Estimated by a model fitted to DFT

Task: estimate the ML-predicted HSE06 result for an extra N atom between lattice sites as a nearest neighbour of N occupying one O site in monoclinic HfO2 (remark: shallow levels aren't counted).
Answer: transition level above valence band (+2/+1) 2.11 eV

Task: estimate the ML-estimated HSE06 result for O on S's site next to interstitial vanadium (V, which isn't a vacancy) in 2H-MoS2 (space group P63/mmc).
Answer: pair binding energy (EF = Ev + Eg/2, positive if bound) 0.16 eV

Task: estimate the estimated r2SCAN result for the interstitial Al atom in charge state +3 in SrTiO3 (tetragonal).
Answer: rate-limiting migration barrier 0.8 eV

Q: What does surrogate HSE06 give for the F_Te-Sn_Cd complex in zinc-blende CdTe (remark: shallow levels aren't counted)?
A: The +1/-1 ionization level above the VBM is 1.44 eV.

Task: estimate the ML-predicted HSE06 result for a K_i interstitial beside the oxygen vacancy in monoclinic Ga2O3 (remark: shallow levels aren't counted).
Answer: +3/+1 level, VBM-referenced 2.4 eV

Task: estimate the surrogate HSE06 result for S at a site normally held by O and Sc occupying one Zr site on neighbouring sites in monoclinic ZrO2 (remark: shallow levels aren't counted).
Answer: transition level below conduction band (+5/+3) 4.03 eV

Task: estimate the estimated HSE06 result for Cu substituting for Zr as a nearest neighbour of a single Ti atom replacing Si in zircon-type ZrSiO4.
Answer: fixed-charge binding energy for Cu_Zr(-3) + Ti_Si(-1) → Cu_Zr–Ti_Si(-4) -0.47 eV

Q: What does ML-HSE06 give for an interstitial Mn atom with Co at an interstitial site as its nearest neighbour in 3C-SiC (remark: shallow levels aren't counted)?
A: The transition level below conduction band (+3/+2) is 1.88 eV.